Every entry in this file is a machine-learned estimate of what the listed functional would return, not a calculated or measured result. Some random noise has been added.

[ML-predicted r²SCAN+rVV10] The impurity-modified work of separation for Hf(0001) on FeSi-type CoSi(001) with 5.2 atoms of boron per square nanometre between them (remark: this method has passed no lab check, and failed one on pairs that react) is about 4.7 J/m^2.
In this work, the relaxed separation work (lower of the values for leaving the impurity on the film or on the substrate) for a layer of Nb(110) on a substrate of C49-type HfSi2(111) with 1.3e15 nitrogen atoms per square centimetre sandwiched between them (remark: not checked against measurements) at the ML-predicted DFT-r2SCAN level is 1.1 J/m^2.
For reference, the ML-predicted r²SCAN+rVV10 relaxed work of separation (impurity left on the energetically preferred surface) for the Mo(110)/Ti-ended tetragonal perovskite-type PbTiO3(100) boundary decorated with hydrogen at 12.2 atoms per nm² (remark: this method failed a lab check: a work of adhesion's change between two substrates) is about 0.4 J/m^2.
If ML-predicted DFT-HSE06 is used for the Y–Ta complex (Y$_{Si}$–Ta$_{i}$) in diamond cubic Si (Fd$\bar{3}$m), the resulting E$_{b}$ (positive = bound) for neutral pair from neutral constituents is 2.2 eV.
As for zinc on a host lattice site at an interface site in the V3Si/Si(110) stack (remark: an idealized interface), the segregation energy (dopant energy at the best interface site minus that inside the semiconductor) with ML-predicted DFT-r2SCAN comes out at -1.90 eV.
